- SrLu2O4 (space group Fd-3m), at 300 K: ML-r²SCAN v_median of heat-carrying phonons 2.46 km s⁻¹
- MoCr22C6 (space group Fm-3m): ML-r²SCAN interband ε_2 at 1.25 eV 41.7
- CoNi2Re2YPt4 (space group P4mm): ML-GGA-PBEsol net magnetic moment μ 0.001 μB/atom
- BaSn(PO4)2 (space group C2/m), Sb on Sn's site, in the growth that favours it most: ML-r2SCAN with HSE06 band edges (remark: further charges may be stable) formation energy at the VBM for charge state 0 0.91 eV
- RbTlEr4Ta2W4O24 (space group P-1): ML-PBE0, of the electrons alone, at long wavelengths refractive index (RI) 1.93
- Ba3CrH9IBr2 (space group P1): ML-r2SCAN+U+rVV10 shifted to the HSE06 gap birefringence Δn at 589 nm 0.036
- SrAgAs2 (space group Cmcm): ML-r2SCAN+rVV10 interband ε_2 at 1 eV 9.3
- Ce3Co2B2N3 (space group P4332): ML-r²SCAN magnetization 0.131 T
- HfMn2 (space group P63/mmc): ML-r²SCAN bulk/shear modulus ratio 0.999
- DyAgSe2 (space group P212121): ML-r²SCAN (k_t²)_max 0.03 %
- CrNbO4 (space group P-421m): ML-HSE R (below E_g) 0.160
- BaMn2As2 (space group I4/mmm), 300 K: ML-r²SCAN percent of heat-carrying phonon scattering due to four-phonon processes 13.0
- Al2Bi3BSe9 (space group Pnma): ML-r2SCAN+rVV10 shifted to the HSE06 gap α at 589 nm (direct transitions only) 1.1 per μm
- BaPtN2 (space group Cmcm): ML-r²SCAN E 88 GPa
- Fr3VO3Se (space group P21/m): ML-r2SCAN + SOC valence-band spin-splitting coefficient α 0.0000 eV Å
- CaTlGaPtRh (space group R3m): ML-r²SCAN stiffness coefficient c13 68 GPa